Sr$_{6}$K$_{2}$H$_{11}$I$_{7}$ in Cc / ML-DFT-r2SCAN (remark: without LO-TO splitting) / highest phonon wavenumber at q = 0 (without LO–TO splitting): 1759 cm⁻¹
C$_{11}$H$_{16}$N$_{4}$O in Pnma / ML-r2SCAN+rVV10 (remark: without LO-TO splitting) / highest phonon wavenumber at q = 0 (without LO–TO splitting): 3321 cm⁻¹
Mn$_{2}$AsTe in I4/mmm / ML-DFT-r2SCAN (remark: without LO-TO splitting) / highest phonon wavenumber at q = 0 (without LO–TO splitting): 225 cm⁻¹
KSnCl3 in Pc / ML-r2SCAN+rVV10 (remark: without LO-TO splitting) / highest phonon wavenumber at q = 0 (without LO–TO splitting): 267 cm⁻¹
Ag$_{3}$Sc$_{8}$F$_{20}$ in Fddd / ML-DFT-r2SCAN (remark: without LO-TO splitting) / highest phonon wavenumber at q = 0 (without LO–TO splitting): 522 cm⁻¹
RhFe$_{2}$Al$_{6}$Se$_{5}$S$_{10}$ in P1 / ML-HSEsol (remark: without LO-TO splitting) / highest phonon wavenumber at q = 0 (without LO–TO splitting): 482 cm⁻¹
yttrium oxide bromide (YOBr) in P4/nmm / ML-DFT-r2SCAN (remark: without LO-TO splitting) / highest phonon wavenumber at q = 0 (without LO–TO splitting): 534 cm⁻¹
Ce$_{2}$Ba$_{3}$O$_{7}$ in I4/mmm / ML-DFT-r2SCAN (remark: without LO-TO splitting) / highest phonon wavenumber at q = 0 (without LO–TO splitting): 591 cm⁻¹
VP$_{2}$Te$_{6}$ in P1 / ML-r2SCAN+rVV10 (remark: without LO-TO splitting) / highest phonon wavenumber at q = 0 (without LO–TO splitting): 425 cm⁻¹
CdBeMg$_{2}$Te$_{4}$ in P$\bar{1}$ / ML-DFT-r2SCAN (remark: without LO-TO splitting) / highest phonon wavenumber at q = 0 (without LO–TO splitting): 409 cm⁻¹
Bi$_{2}$ZnCaSr in Cmc2$_{1}$ / ML-r2SCAN+rVV10 (remark: without LO-TO splitting) / highest phonon wavenumber at q = 0 (without LO–TO splitting): 218 cm⁻¹
La6Gd6SbAsS24 in Cmmm / ML-DFT-r2SCAN (remark: without LO-TO splitting) / highest phonon wavenumber at q = 0 (without LO–TO splitting): 386 cm⁻¹
Pt$_{2}$PbS$_{4}$ in P2$_{1}$/m / ML-DFT-r2SCAN (remark: without LO-TO splitting) / highest phonon wavenumber at q = 0 (without LO–TO splitting): 419 cm⁻¹
GeIn$_{4}$SiO$_{13}$B$_{2}$ in P1 / ML-DFT-HSE06 (remark: without LO-TO splitting) / highest phonon wavenumber at q = 0 (without LO–TO splitting): 1383 cm⁻¹
LiNi(SO$_{4}$)F·2H$_{2}$O in P2$_{1}$/m / ML-r2SCAN+U (remark: without LO-TO splitting) / highest phonon wavenumber at q = 0 (without LO–TO splitting): 3642 cm⁻¹
Ag6NiF12 in R-3 / ML-r2SCAN+U (remark: without LO-TO splitting) / highest phonon wavenumber at q = 0 (without LO–TO splitting): 464 cm⁻¹
Co2Fe5S8 in P-42m / ML-DFT-r2SCAN (remark: without LO-TO splitting) / highest phonon wavenumber at q = 0 (without LO–TO splitting): 358 cm⁻¹
WScBiO$_{6}$ in P2$_{1}$ / ML-DFT-r2SCAN (remark: without LO-TO splitting) / highest phonon wavenumber at q = 0 (without LO–TO splitting): 867 cm⁻¹
Tl$_{2}$SiPbF$_{10}$ in P$\bar{1}$ / ML-DFT-r2SCAN (remark: without LO-TO splitting) / highest phonon wavenumber at q = 0 (without LO–TO splitting): 722 cm⁻¹
IrMgDy$_{2}$O$_{6}$ in P2$_{1}$/c / ML-r2SCAN+rVV10 (remark: without LO-TO splitting) / highest phonon wavenumber at q = 0 (without LO–TO splitting): 685 cm⁻¹
NiLiSi in P$\bar{3}$1c / ML-DFT-r2SCAN (remark: without LO-TO splitting) / highest phonon wavenumber at q = 0 (without LO–TO splitting): 472 cm⁻¹
MgAs$_{4}$ in P4$_{1}$2$_{1}$2 / ML-DFT-r2SCAN (remark: without LO-TO splitting) / highest phonon wavenumber at q = 0 (without LO–TO splitting): 300 cm⁻¹
UKRb$_{2}$O$_{4}$ in C2/m / ML-r2SCAN+U (remark: without LO-TO splitting) / highest phonon wavenumber at q = 0 (without LO–TO splitting): 582 cm⁻¹
Ba$_{2}$OS in P4/nmm / ML-r2SCAN+rVV10 (remark: without LO-TO splitting) / highest phonon wavenumber at q = 0 (without LO–TO splitting): 376 cm⁻¹